Surrogate-model predictions

a Pm$\bar{3}$m PrCd(110)/Fm$\bar{3}$m TaN(100) junction was studied in surrogate r²SCAN+rVV10, where its ideal work of separation equals 1.87 J/m².

Within surrogate r²SCAN+rVV10, a C2/m Ta$_2$Te$_3$(20$\bar{1}$)/R$\bar{3}$m Bi$_2$Se$_3$(0001) junction (remark: this method failed a lab check: work of separation) is found to have an ideal work of separation of 0.23 J/m².

Within surrogate r²SCAN+rVV10, P63/mmc Ti(0001) on P2/c InTaO4(110) (remark: this method failed a lab check: work of separation) is found to have an ideal work of separation of 3.47 J/m².

Cmcm CaPtO3(010) on P21/m PbTi3O7(001) was studied in surrogate r²SCAN+rVV10, where its ideal work of separation equals 1.66 J/m².

Within surrogate r²SCAN+rVV10, a R$\bar{3}$m NaHF$_2$(01$\bar{1}$2)/R$\bar{3}$m MgAl$_2$Se$_4$(0001) junction is found to have an ideal work of separation of 0.21 J/m².

Within surrogate r²SCAN+rVV10, a Pnma Pt$_3$Ge$_2$(101)/Cmcm La$_3$TaO$_7$(110) junction (remark: this method failed a lab check: work of separation) is found to have an ideal work of separation of 1.25 J/m².

a P$\bar{4}$m2 CdZnTe$_2$(100) [zincblende (110)]/P$\bar{4}$3m Cu$_3$NbS$_4$(110) junction was studied in surrogate r²SCAN+rVV10, where its ideal work of separation equals 0.56 J/m².

a P6$_3$/mmc NiSb(0001)/Fm$\bar{3}$m NiSi$_2$(111) junction was studied in surrogate r²SCAN+rVV10, where its ideal work of separation equals 3.84 J/m².